Formula  Theory  Remark  Result
amorphous Ga0.8Lu0.2O0.91N0.39 on InP  ML-r²SCAN with hybrid band edges  a learned potential made the glass; this method failed a lab check  conduction-band offset ΔEc (Ga₀.₈Lu₀.₂O₀.₉₁N₀.₃₉ relative to InP) 0.82 eV
amorphous Hf0.6Y0.4O1.8 on SiGe3  ML-r²SCAN with hybrid band edges  a learned potential made the glass; this method failed a lab check  conduction-band offset ΔEc (Hf₀.₆Y₀.₄O₁.₈ relative to SiGe₃) 2.41 eV
amorphous Sc₀.₅Ti₀.₅O₁.₀₇N₀.₄₆/MoSe₂ monolayer interface  ML-r²SCAN with hybrid band edges  a learned potential made the glass; this method failed a lab check  conduction-band offset ΔEc (Sc₀.₅Ti₀.₅O₁.₀₇N₀.₄₆ relative to MoSe₂) 0.81 eV
amorphous Zr₂Au₂O₇/MoS₂ monolayer interface  ML-r²SCAN with hybrid band edges  a learned potential made the glass; this method failed a lab check  conduction-band offset ΔEc (Zr₂Au₂O₇ relative to MoS₂) 1.10 eV
amorphous Nd₀.₇Ti₀.₃O₁.₆₅/4H-SiC interface  ML-r²SCAN with hybrid band edges  a learned potential made the glass; this method failed a lab check; 4f levels left out  conduction-band offset ΔEc (Nd₀.₇Ti₀.₃O₁.₆₅ relative to 4H-SiC) 0.07 eV
amorphous In₀.₆Ta₀.₄O₁.₉/GaN interface  ML-r²SCAN with hybrid band edges  a learned potential made the glass; this method failed a lab check  conduction-band offset ΔEc (In₀.₆Ta₀.₄O₁.₉ relative to GaN) -0.13 eV
amorphous Zr₀.₇La₀.₃O₁.₈₅/GaN interface  ML-r²SCAN with hybrid band edges  a learned potential made the glass; this method failed a lab check  conduction-band offset ΔEc (Zr₀.₇La₀.₃O₁.₈₅ relative to GaN) 1.54 eV
amorphous Lu0.9Hf0.1O1.55 on InGaAs2  ML-r²SCAN with hybrid band edges  a learned potential made the glass; this method failed a lab check  conduction-band offset ΔEc (Lu₀.₉Hf₀.₁O₁.₅₅ relative to InGaAs₂) 2.64 eV
amorphous Ho2O3 on GaN  ML-r²SCAN with hybrid band edges  a learned potential made the glass; this method failed a lab check; 4f levels left out  conduction-band offset ΔEc (Ho₂O₃ relative to GaN) 1.23 eV
amorphous GaSe₁.₀₉N₀.₂₇/Ge interface  ML-r²SCAN with hybrid band edges  a learned potential made the glass; this method failed a lab check  conduction-band offset ΔEc (Ga₁Se₁.₀₉N₀.₂₇ relative to Ge) 1.09 eV
amorphous Sn₀.₆Ga₀.₄O₁.₁N₀.₄₇/GaN interface  ML-r²SCAN with hybrid band edges  a learned potential made the glass; this method failed a lab check  conduction-band offset ΔEc (Sn₀.₆Ga₀.₄O₁.₁N₀.₄₇ relative to GaN) -0.73 eV
amorphous Ga₂Sn₂S₇/GaN interface  ML-r²SCAN with hybrid band edges  a learned potential made the glass; this method failed a lab check  conduction-band offset ΔEc (Ga₂Sn₂S₇ relative to GaN) 0.67 eV